compound & space group & theory & predicted electronic band gap [eV] \\
\hline
monoclinic Nb₃AgO₈ & #12 & ML-HSE06 hybrid DFT & 2.9 \\
Na3MgHP2O8 & P-3m1 & ML-HSE06 hybrid DFT & 6.9 \\
monoclinic CaCuAs₂O₇ & #14 & ML-HSE06 hybrid DFT & 4.4 \\
BiTa3O9 & P21/m & ML-GW (G₀W₀@r2SCAN) & 4.6 \\
monoclinic Tl₃Fr₂Br₅ & #12 & ML-HSE06 hybrid DFT & 3.6 \\
hexagonal Zr₂Sr₂Rb₂O₇ & #176 & ML-DD-RSH-CAM with spin-orbit coupling & 7.1 \\
Mg3HfO5 & P-1 & ML-HSE06 hybrid DFT & 5.7 \\
monoclinic NbTlSe₃ & #14 & ML-HSE06 hybrid DFT & 0.8 \\
rhombohedral CsZr₂As₃O₁₂ & #167 & ML-DD-r2SCANH with spin-orbit coupling & 8.3 \\
monoclinic Tl₃K₆Cs₄I₁₂Cl & #10 & ML-HSE06 hybrid DFT & 4.1 \\
triclinic C₁₅H₁₁ClN₄ & #2 & ML-HSE06 hybrid DFT & 3.3 \\
BiTiAsO5 & P-1 & ML-HSE06 hybrid DFT & 3.5 \\
monoclinic Ru₂CuCo₂F₁₅ & #15 & ML-HSE06 hybrid DFT & 2.0 \\
monoclinic WNbAl₂O₄Cl₈ & #12 & ML-HSE06 hybrid DFT & 2.3 \\
monoclinic PtGa₃₂Ba₇O₅₆ & #5 & ML-HSE06 hybrid DFT & 2.9 \\
orthorhombic Ba₃Te₃O₈Cl₂ & #62 & ML-HSE06 hybrid DFT & 4.8 \\
LiSr2Ca2ScN4 & P21/c & ML-HSE06 hybrid DFT & 2.5 \\
triclinic RuAl₈RbKF₃₁ & #1 & ML-HSE06 hybrid DFT & 3.3 \\
tetragonal CrPd₃Se₄ & #88 & ML-HSE06 hybrid DFT & 0.0 \\
orthorhombic CuBaSe₂ & #31 & ML-HSE06 hybrid DFT & 0.0 \\
hexagonal TcVSi₄ & #181 & ML-DD-r2SCANH with spin-orbit coupling & 0.6 \\
MnHf2S4 & Fd-3m & ML-HSE06 hybrid DFT & 0.0 \\
monoclinic LaC₅ & #11 & ML-HSE06 hybrid DFT & 0.0 \\
trigonal Si₂Sb₂Te & #156 & ML-HSE06 hybrid DFT & 0.0 \\
triclinic Mg₇ScSi₂PtS₃ & #1 & ML-HSE06 hybrid DFT & 0.2 \\
LiBaSc(BO3)2 & P1 & ML-HSE06 hybrid DFT & 6.0 \\
monoclinic Zr₅As₁₀O₂₈F₁₄ & #12 & ML-HSE06 hybrid DFT & 5.6 \\
hexagonal Tl₂GeSi₃O₉ & #176 & ML-HSE06 hybrid DFT & 4.6 \\
FeRuTe4 & P2/m & ML-HSE06 hybrid DFT & 1.0 \\
trigonal Bi₂ZrBa & #150 & ML-HSE06 hybrid DFT & 0.0 \\
trigonal VZnAt₆ & #162 & ML-HSE06 hybrid DFT & 1.1 \\
monoclinic BeTl₂Cl₄ & #11 & ML-HSE06 hybrid DFT & 4.7 \\